Neural-network predictions for real and hypothetical materials (not first-principles results).

When the cubic TiRu (110)/cubic Ge (100) interface is calculated with ML-r2SCAN+rVV10 with HSE06 band edges (remark: this method failed a lab check), the n-SBH is 0.61 eV. We ran an ML model of an optimally tuned hybrid with spin-orbit coupling on Be8La10N2S17 [Cm] and found that its estimated bandgap energy is 1.02 eV. When substitutional Zn on the Cu site (Zn_Cu) in tetragonal WCu2S4 [I-42m] is calculated with ML-HSE06 (remark: further charges may be stable), the (+/0) defect level above the top of the valence band is 1.53 eV. When an Al (111) coating on La-terminated La2SiO5 (010) is calculated with ML-r2SCAN+rVV10 with HSE06 band edges, the n-SBH is 1.71 eV.